According to ML-r2SCAN, Zn4KSb3O12 (space group #146) has an electron mass m* in the basal (ab) plane of 0.32 m_0.

According to ML-r2SCAN, CaTeC2 (space group #166) has an electron mass m* in the basal (ab) plane of 0.50 m_0.

According to ML-r2SCAN, Mg3SiO5 (space group #140) has an electron mass m* in the basal (ab) plane of 0.42 m_0.

At the ML-r2SCAN level, RaF2 (space group P-62m) shows an electron mass m* in the basal (ab) plane of 0.45 m_0.

According to ML-r2SCAN+U, CrAg6O5Br (space group #119) has an electron mass m* in the basal (ab) plane of 0.74 m_0.

According to ML-r2SCAN, YCaIO6 (space group #163) has an electron mass m* in the basal (ab) plane of 0.72 m_0.

According to ML-r2SCAN, Na3Sc3SnS8 (space group R-3m) has an electron mass m* in the basal (ab) plane of 0.36 m_0.

According to ML-r2SCAN+rVV10, SrCsN (space group #129) has an electron mass m* in the basal (ab) plane of 0.33 m_0.

At the ML-r2SCAN+rVV10 level, In2CaNa2Se4S (space group #143) shows an electron mass m* in the basal (ab) plane of 0.228 m_0.

At the ML-r2SCAN+rVV10 level, Rb2TcH2I4 (space group I4/mmm) shows an electron mass m* in the basal (ab) plane of 3.1 m_0.

At the ML-r2SCAN+U level, Mo2CrFrO8 (space group #164) shows an electron mass m* in the basal (ab) plane of 1.66 m_0.

According to ML-r2SCAN+rVV10, Bi2Ba4O (space group #107) has an electron mass m* in the basal (ab) plane of 0.164 m_0.